Machine-learning estimates, not calculations

Task: estimate the ML-predicted HSE06 result for a Sn$_{\mathrm{Ge}}$-F$_{\mathrm{O}}$ pair in hexagonal GeO$_2$.
Answer: binding energy (positive if they attract) (Fermi level at mid-gap) 0.21 eV

Task: estimate the ML-r²SCAN result for interstitial Br (Br$_{\mathrm{i}}$) diffusion in diamond-cubic Si [Fd$\bar{3}$m, No. 227] (q = +3).
Answer: migration barrier 1.93 eV

Q: What does surrogate HSE06 give for a Be$_{\mathrm{i}}$-Fe$_{\mathrm{Zn}}$ pair in wurtzite ZnO [P6$_3$mc, No. 186]?
A: The binding energy (positive if they attract) (Fe_Zn(0) + Be_i(+2) + e⁻ → Fe_Zn–Be_i(+1)) is 0.28 eV.

Q: What does surrogate HSE06 give for a Cl$_{\mathrm{i}}$-Lu$_{\mathrm{Zn}}$ pair in cubic ZnTe?
A: The binding energy (positive if they attract) (Fermi level at the conduction band's bottom) is 0.5 eV.

Q: What does ML-HSE06 give for B on Si's site next to Be on C's site in 4H-SiC [P63mc] (remark: shallow levels aren't counted)?
A: The transition level above valence band (0/-1) is 1.03 eV.

Task: estimate the ML-estimated HSE06 result for a K$_{\mathrm{i}}$-As$_{\mathrm{Al}}$ pair in wurtzite AlN [P6$_3$mc, No. 186] (remark: shallow levels aren't counted).
Answer: transition level above valence band (+3/+2) 2.39 eV

Task: estimate the ML-estimated HSE06 result for a H$_{\mathrm{i}}$-Cu$_{\mathrm{i}}$ pair in monoclinic HfO$_2$.
Answer: binding energy (positive if they attract) (Cu_i(+1) + H_i(-1) → Cu_i–H_i(0)) 0.84 eV

Task: estimate the ML-estimated HSE06 result for a C$_{\mathrm{i}}$-Sc$_{\mathrm{Si}}$ pair in β-Si$_3$N$_4$ [P6$_3$/m, No. 176].
Answer: binding energy (positive if they attract) (Fermi level at mid-gap) 0.62 eV